# Neural-network predictions for materials that may not exist (not first-principles results)

* PdP₂SiSe₄ (Ibam), temperature: 300: ML-r²SCAN+rVV10 mean κ_lat at 300 K with no phonon–isotope scattering (r2SCAN phonon BTE) 3.9 W m-1 K-1
* melt-quenched amorphous Hf–Ge–O (20 at.% Hf, 13.3 at.% Ge and 66.7 at.% O): ML-r²SCAN+rVV10 (remark: a learned potential made the glass) ΔE_form -2.91 eV per atom
* melt-quenched amorphous Nb–Bi–La–Si–O (15.6 at.% Nb, 9.6 at.% Bi, 5 at.% La, 3 at.% Si and 66.8 at.% O): ML-r²SCAN with HSE06's shift (remark: a learned potential made the glass; this method failed a lab check) predicted Tauc gap energy E_T 3.98 eV
* ThSn (C2/m), (110) facet: ML-r2SCAN work function Φ 3.71 eV